Estimates, from a fitted model

# ML-estimated bulk modulus [gigapascals]
NaIr4 220
Zr6AlSiC4 160
Fe3N0.294F0.686O0.05 140
As2Mg2Sc 62
Ag0.2Na3.8Sc2Si4O13 100
SrZnSbCl 40
NNa4P4O6Br 35
cobalt diboride (CoB2) 260
Na2O3 36
PdPb3S5 38
La3P2N6 130
K0.8Na0.2F 34
Na4Ge24 (Cmcm) 58
SrBeCu3Ge3F22 28
YRu2Sn2 120
Mg2Ta2PS8 44
Co8W 210
Fe0.98Ni0.02 160
Co2SO3F2 (Pnma) 65
Pt9Cu3Si5 210
Nd3BiO7 (Cmcm) 140
Na2FeF4 59
Cs0.94K0.06F 25
Ge(Mo3Se4)2 55